Surrogate-model predictions (not first-principles results):

When amorphous silicon titanium oxynitride (Ti/(Si+Ti) = 0.24, N/(N+O) = 0.85) is calculated with ML-r2SCAN (remark: a learned potential made the glass), the static dielectric constant is 11.7.
When a-Ba0.8Ti0.2O1.2 is calculated with ML-r2SCAN (remark: a learned potential made the glass), the static dielectric constant is 16.8.
We ran ML-r2SCAN on amorphous In41Sn31Sr28 oxide (remark: a learned potential made the glass) and found that its static dielectric constant is 14.5.
When a-Al0.47La0.39Hf0.14O1.57 is calculated with ML-r2SCAN (remark: a learned potential made the glass), the static dielectric constant is 16.7.